These calculated values have been blurred a little, so none is exact

| Crystal | Symmetry | System | Functional | Remark | Result |
|---|---|---|---|---|---|
| diamond cubic Si | Fd-3m | complex of substitutional Sb on the Si site and an interstitial Si atom at nearest-neighbour separation | approximate HSE06 | the host may rearrange around Sb_Si–Si_i(-1) | binding energy of the -1 complex 0.94 eV |
| In0.5Ga0.5As, with In and Ga in alternate (001) planes (the real alloy is mostly random) | - | silicon substituting for indium paired with a vacant indium site | approximate HSE06 | v_In can rearrange into a lower defect | neutral binding energy 0.99 eV |
| HfZrO4 | Pc | one Sr atom in place of a host Hf atom as a nearest neighbour of the Y-on-Hf substitution, an ordered alloy | approximate HSE06 | the host may rearrange around Sr_Hf–Y_Hf(+2); the host may rearrange around Sr_Hf(+2) | complex binding energy for total charge +2 0.13 eV |
| wurtzite GaN | - | Ca on Ga's site next to Mn on Ga's site | approximate HSE06 | - | energy gain upon Ca_Ga(0) + Mn_Ga(+1) → Ca_Ga–Mn_Ga(+1) 1.06 eV |
| 4H-SiC | - | complex of B replacing a Si atom and a Mg_Si substitution | approximate HSE06 | B_Si–Mg_Si can rearrange into a lower defect | fixed-charge binding energy (q = -2) 0.24 eV |
| wurtzite AlN | - | +2 state of diffusing Ni interstitials, unpaired electrons: 2 | approximate r2SCAN | - | migration enthalpy (within the (0 0 1) plane) 2.04 eV |
| monoclinic HfO2 | - | substitutional Sc on the Hf site with Si on the Hf sublattice as its nearest neighbour | approximate HSE06 | some electrons of Sc_Hf–Si_Hf(-3) may be the host's own; some electrons of Si_Hf(-2) may be the host's own | complex binding energy for total charge -3 -0.28 eV |
| monoclinic ZrO2 | - | 1NN complex of a single O interstitial with an extra H atom between lattice sites | approximate HSE06 | - | +1/-1 charge-state transition energy above the VBM 1.81 eV |
| 2H-WSe2 | P63/mmc | P on Se's site next to a vacancy of W | approximate HSE06 | P_Se–v_W(0) can rearrange into a lower defect; P_Se–v_W can rearrange into a lower defect | binding energy (positive if they attract) (between neutral defects) 0.65 eV |
| β-Ga2O3 | - | complex of the Zr_Ga substitutional defect and F on the O sublattice at nearest-neighbour separation | approximate HSE06 | F_O–Zr_Ga(0) has rearranged away from the named sites; at or just beyond a band edge in HSE06 | +2/0 thermodynamic level (from VBM) 3.63 eV |
| α-quartz SiO2 | - | complex of C substituting for Si and Hf in place of one Si atom | approximate HSE06 | C_Si–Hf_Si(-2) can rearrange into a lower defect; C_Si–Hf_Si(-2) has rearranged away from the named sites; the host may rearrange around C_Si–Hf_Si(-2); C_Si–Hf_Si can rearrange into a lower defect; some electrons of C_Si(-2) may be the host's own; the host may rearrange around C_Si(-2) | equilibrium binding energy at the conduction band's bottom 2.09 eV |
| Si3N4 | - | Br_int^-1, β-phase | approximate r2SCAN | - | kinetic barrier to long-range diffusion (along [0 0 1]) 0.09 eV |